ML-r2SCAN shifted to the HSE06 gap gives ZnCdSiSe4 (Cc, #9) a direct absorption at 589 nm of 0 per μm.

ML-r2SCAN+rVV10 shifted to the HSE06 gap predicts that AgYCaSe3 (P21/m, #11) has a direct absorption at 589 nm of 0 per μm.

ML-r2SCAN+rVV10 shifted to the HSE06 gap predicts that Ag2NaKTeSe (R-3m, #166) has a direct absorption at 589 nm of 7 per μm.

ML-r2SCAN shifted to the HSE06 gap predicts that HgAgK3Sb2 (Pc, #7) has a direct absorption at 589 nm of 10 per μm.

ML-r2SCAN+rVV10 shifted to the HSE06 gap predicts that MgRaSiSe4 (P21/m, #11) has a direct absorption at 589 nm of 0 per μm.

ML-r2SCAN shifted to the HSE06 gap predicts that huntite-type ErAl3B4O12 has a direct absorption at 589 nm of 0 per μm.

ML-r2SCAN+rVV10 shifted to the HSE06 gap predicts that TcRbCsO4 (I-4, #82) has a direct absorption at 589 nm of 0 per μm.

ML-r2SCAN shifted to the HSE06 gap gives PuCaNa2F8 (I-4m2, #119) a direct absorption at 589 nm of 0 per μm.

ML-r2SCAN shifted to the HSE06 gap predicts that Al2CaTe2S2 (R-3m, #166) has a direct absorption at 589 nm of 0 per μm.

ML-r2SCAN+rVV10 shifted to the HSE06 gap predicts that InAlSe2 (I-42d) has a direct absorption at 589 nm of 2 per μm.

ML-r2SCAN+rVV10 shifted to the HSE06 gap predicts that Ag2CaGeSeO3 (P1, #1) has a direct absorption at 589 nm of 0 per μm.

ML-r2SCAN shifted to the HSE06 gap predicts that K2TeF6 (C2/m, #12) has a direct absorption at 589 nm of 0 per μm.

ML-r2SCAN+rVV10 shifted to the HSE06 gap gives C6H10CuN8O6 (P-1, #2) a direct absorption at 589 nm of 0 per μm.

ML-r2SCAN+U shifted to the HSE06 gap gives VOCl (Ama2, #40) a direct absorption at 589 nm of 0 per μm.

ML-r2SCAN+U shifted to the HSE06 gap gives PdV2O10P2 (P21/c, #14) a direct absorption at 589 nm of 0 per μm.

ML-r2SCAN shifted to the HSE06 gap predicts that OsBa3LiO6 (R-3c, #167) has a direct absorption at 589 nm of 0 per μm.

ML-r2SCAN shifted to the HSE06 gap gives alpha-Tb2Si2O7 a direct absorption at 589 nm of 0 per μm.

ML-r2SCAN+U shifted to the HSE06 gap predicts that Co2AsO4F (P21/m, #11) has a direct absorption at 589 nm of 0 per μm.

ML-r2SCAN shifted to the HSE06 gap gives SnCu2ZrF12 (C2/m, #12) a direct absorption at 589 nm of 0 per μm.

ML-r2SCAN+rVV10 shifted to the HSE06 gap gives Hg2AsH2 (C2/c) a direct absorption at 589 nm of 13 per μm.

ML-r2SCAN shifted to the HSE06 gap predicts that Dy2GeO5 (Pnma) has a direct absorption at 589 nm of 0 per μm.

ML-r2SCAN shifted to the HSE06 gap gives CoMg2SiO4 (I-42m, #121) a direct absorption at 589 nm of 0 per μm.

ML-r2SCAN shifted to the HSE06 gap predicts that SrBr3 (Pmmn, #59) has a direct absorption at 589 nm of 0 per μm.

ML-r2SCAN shifted to the HSE06 gap predicts that Tb2Ge2O7 (P-1, #2) has a direct absorption at 589 nm of 0 per μm.

ML-r2SCAN shifted to the HSE06 gap predicts that Zr16CaSr7O40 (Cc, #9) has a direct absorption at 589 nm of 0 per μm.

ML-r2SCAN shifted to the HSE06 gap gives Cu6Cs7F19 (P41, #76) a direct absorption at 589 nm of 0 per μm.

ML-r2SCAN shifted to the HSE06 gap predicts that Li3NaSe2O8 (P-3m1, #164) has a direct absorption at 589 nm of 0 per μm.

ML-r2SCAN+rVV10 shifted to the HSE06 gap gives Cs3Ag3Sb2 (R-3m) a direct absorption at 589 nm of 3 per μm.

ML-r2SCAN+rVV10 shifted to the HSE06 gap predicts that Ti2HfO6 (Fddd, #70) has a direct absorption at 589 nm of 0 per μm.

ML-r2SCAN+U shifted to the HSE06 gap gives V3TiO8 (P-1, #2) a direct absorption at 589 nm of 0 per μm.

ML-r2SCAN shifted to the HSE06 gap predicts that SrTi2O5 (C2/c) has a direct absorption at 589 nm of 0 per μm.

ML-r2SCAN+U shifted to the HSE06 gap predicts that W2Mn2GaSr3O12 (P1, #1) has a direct absorption at 589 nm of 1 per μm.